Neural-network predictions for materials that may not exist:

ML-hybrid DFT (HSE06) predicts that a V_Se center in Be1 Hg4 Se5 in I-4 (remark: further charges may be stable) has a (+/0) thermodynamic transition level above the valence band edge of 0.55 eV.

ML-r²SCAN with HSE06 band edges gives Si on Mg's site in MgSiN2 in I-42d (remark: further charges may be stable) a (+/0) thermodynamic transition level above the valence band edge of 3.99 eV.

ML-r²SCAN with HSE06 band edges predicts that an Al_P center in Cd1 Ge1 P2 in I-42d (remark: further charges may be stable) has a (+/0) thermodynamic transition level above the valence band edge of 0.44 eV.

ML-DD-RSH-CAM predicts that a Sn_In center in Ag2 Ga1 In1 Te4 in I-4 (remark: further charges may be stable) has a (+/0) thermodynamic transition level above the valence band edge of 1.05 eV.

ML-r²SCAN with HSE06 band edges gives a V_Si center in N1 Si1 in P6_3/mmc (remark: further charges may be stable) a (+/0) thermodynamic transition level above the valence band edge of 0.30 eV.

ML-hybrid DFT (HSE06) gives a Te_N center in C10H8N2S2 in P2_1/c (remark: further charges may be stable) a (+/0) thermodynamic transition level above the valence band edge of 1.62 eV.

ML-hybrid DFT (HSE06) predicts that F on O's site in BaMo4O8(PO4)2 in I-42m (remark: further charges may be stable) has a (+/0) thermodynamic transition level above the valence band edge of 1.15 eV.

ML-hybrid DFT (HSE06) predicts that Al on O's site in La2MoO6 in I41/acd (remark: further charges may be stable) has a (+/0) thermodynamic transition level above the valence band edge of 2.95 eV.

ML-DD-RSH-CAM predicts that a H_i center in O4 Sr1 W1 in P4/nbm (remark: further charges may be stable) has a (+/0) thermodynamic transition level above the valence band edge of 5.02 eV.

ML-hybrid DFT (HSE06) predicts that a Br_Se center in As2 Se3 in R-3 (remark: further charges may be stable) has a (+/0) thermodynamic transition level above the valence band edge of 1.03 eV.

ML-hybrid DFT (HSE06) gives a H_i center in Se2 W1 in P6_3/mmc (remark: further charges may be stable) a (+/0) thermodynamic transition level above the valence band edge of 1.18 eV.

ML-hybrid DFT (HSE06) predicts that Ba on Mo's site in BaMoO4 in I41/a (remark: further charges may be stable) has a (+/0) thermodynamic transition level above the valence band edge of 2.36 eV.

ML-r²SCAN with HSE06 band edges predicts that a N_In center in ordered Ga0.125In0.875N in Cm (remark: further charges may be stable) has a (+/0) thermodynamic transition level above the valence band edge of 0.90 eV.

ML-DD-RSH-CAM predicts that As on Si's site in MgSiP2 in I-42d (remark: further charges may be stable) has a (+/0) thermodynamic transition level above the valence band edge of 1.83 eV.

ML-hybrid DFT (HSE06) gives indium-site terbium in AuInS2 in P6_3/mmc (remark: further charges may be stable; 4f levels left out) a (+/0) thermodynamic transition level above the valence band edge of 0.01 eV.

ML-r²SCAN with HSE06 band edges predicts that a Te_Sb center in schafarzikite-type MgSb2O4 (remark: further charges may be stable) has a (+/0) thermodynamic transition level above the valence band edge of 2.60 eV.

ML-hybrid DFT (HSE06) gives a Te_As center in monoclinic CoAs2 (remark: further charges may be stable) a (+/0) thermodynamic transition level above the valence band edge of 0.39 eV.

ML-r²SCAN with HSE06 band edges gives an O_i center in Al4 Cd1 O7 in Pmn2_1 (remark: further charges may be stable) a (+/0) thermodynamic transition level above the valence band edge of 1.13 eV.

ML-hybrid DFT (HSE06) predicts that a Si_Ga center in ordered Ga0.75Al0.25N in Pm (remark: further charges may be stable) has a (+/0) thermodynamic transition level above the valence band edge of 3.72 eV.

ML-r²SCAN+rVV10 with HSE06 band edges predicts that an Al_Mg center in As4 Cd1 Ge2 Mg1 in I-4 (remark: further charges may be stable) has a (+/0) thermodynamic transition level above the valence band edge of 1.08 eV.

ML-hybrid DFT (HSE06) gives Te on Cd's site in CdBeTe2 in Pmn21 (remark: further charges may be stable) a (+/0) thermodynamic transition level above the valence band edge of 0.27 eV.

ML-hybrid DFT (HSE06) predicts that Br on S's site in YCoS3 in Pnma (remark: further charges may be stable) has a (+/0) thermodynamic transition level above the valence band edge of 0.94 eV.

ML-hybrid DFT (HSE06) predicts that an Ag_Zn center in Se1 Zn1 in F-43m (remark: further charges may be stable) has a (+/0) thermodynamic transition level above the valence band edge of 0.01 eV.

ML-r²SCAN with HSE06 band edges gives Ca on Rb's site in RbOH·H2O in Cmc21 (remark: further charges may be stable) a (+/0) thermodynamic transition level above the valence band edge of 6.06 eV.